Approximate values: calculated results with some random noise added.

Question: For an Y atom occupying a Hf lattice site neighboring a N atom occupying an O lattice site in polar orthorhombic HfO₂ (Pca2₁, no. 29), what is the lowest obtained energy ΔE_min at 4.47 Å defect spacing and charge -2, measured from the closest-pair configuration in approximate r²SCAN? Answer: -0.1 eV.
Within approximate r²SCAN, the lowest obtained energy ΔE_min at 4.71 Å defect spacing and charge 0, measured from the closest-pair configuration for an arsenic–aluminum divacancy in AlAs comes to 1.9 eV.
The table lists the approximate r²SCAN lowest obtained energy ΔE_min at 4.57 Å defect spacing and charge -1, measured from the closest-pair configuration for Ca on Zr's site next to F on O's site in monoclinic ZrO2 (P21/c) as about 0.71 eV.
Approximate r²SCAN puts the lowest obtained energy ΔE_min at 4.5 Å defect spacing and charge 0, measured from the closest-pair configuration for an Al atom occupying a Ga lattice site neighboring an Al atom occupying a Ga lattice site in GaN at -0.08 eV.
For a N atom occupying an O lattice site neighboring a F atom occupying an O lattice site in ZrSiO₄ (I4₁/amd, no. 141), the approximate r²SCAN lowest obtained energy ΔE_min at 3.38 Å defect spacing and charge 0, measured from the closest-pair configuration is about 0.1 eV.
The approximate r²SCAN number for the lowest obtained energy ΔE_min at 4.26 Å defect spacing and charge +2, measured from the closest-pair configuration of a Ta atom occupying a Sn lattice site neighboring a F atom occupying an O lattice site in tetragonal rutile SnO₂ is -0.06 eV.
The approximate r²SCAN functional places the lowest obtained energy ΔE_min at 5.68 Å defect spacing and charge -2, measured from the closest-pair configuration for a substitutional In dopant neighboring a substitutional Al dopant in Ge at about -0.62 eV.
For the lowest obtained energy ΔE_min at 4.34 Å defect spacing and charge +2, measured from the closest-pair configuration for a W atom occupying an In lattice site neighboring a N atom occupying an O lattice site in bixbyite In₂O₃ (Ia3̄, no. 206), the approximate r²SCAN value is 1.1 eV.
For a P atom occupying a C lattice site neighboring a Mg atom occupying a Si lattice site in 4H-SiC, approximate r²SCAN gives the lowest obtained energy ΔE_min at 4.4 Å defect spacing and charge -1, measured from the closest-pair configuration as 0.20 eV.
Property: lowest obtained energy ΔE_min at 3.23 Å defect spacing and charge 0, measured from the closest-pair configuration; system: B on Si's site next to O on N's site in Si2N2O (Cmc21); approximate r²SCAN value: 1.23 eV.
Based on approximate r²SCAN, the lowest obtained energy ΔE_min at 4.52 Å defect spacing and charge +1, measured from the closest-pair configuration for a substitutional Ge dopant neighboring a substitutional As dopant in Si is estimated at about -0.22 eV.
Note on a Na atom occupying a Zn lattice site neighboring a F atom occupying an O lattice site in ZnO: lowest obtained energy ΔE_min at 3.23 Å defect spacing and charge 0, measured from the closest-pair configuration with approximate r²SCAN is about 0.44 eV.
The approximate r²SCAN prediction for the lowest obtained energy ΔE_min at 3.84 Å defect spacing and charge -3, measured from the closest-pair configuration of an In atom occupying a Hf lattice site neighboring a C atom occupying an O lattice site in baddeleyite-type HfO₂ is about 0.2 eV.
With approximate r²SCAN, the lowest obtained energy ΔE_min at 4.37 Å defect spacing and charge 0, measured from the closest-pair configuration for F on O's site next to Sc on Ti's site in tetragonal SrTiO3 (I4/mcm) (remark: sensitive to the host's soft mode; the perfect host can distort, which the reference lacks) is -0.04 eV.
Approximate r²SCAN predicts the lowest obtained energy ΔE_min at 5.03 Å defect spacing and charge -2, measured from the closest-pair configuration for N on O's site next to Zn on Ga's site in InGaZnO4 (P2/m, an ordered alloy) to be -0.2 eV.
Based on approximate r²SCAN, the lowest obtained energy ΔE_min at 4.56 Å defect spacing and charge 0, measured from the closest-pair configuration for Cu on Zn's site next to In on Zn's site in wurtzite ZnO (P63mc) is estimated at about 0.3 eV.
Based on approximate r²SCAN, the lowest obtained energy ΔE_min at 4.93 Å defect spacing and charge 0, measured from the closest-pair configuration for F on O's site next to N on O's site in rhombohedral LaAlO3 (R-3c) is estimated at 0.2 eV.
Entry for an Y atom occupying a Hf lattice site neighboring a F atom occupying an O lattice site in m-HfO₂: approximate r²SCAN lowest obtained energy ΔE_min at 4.52 Å defect spacing and charge 0, measured from the closest-pair configuration = 0.30 eV.
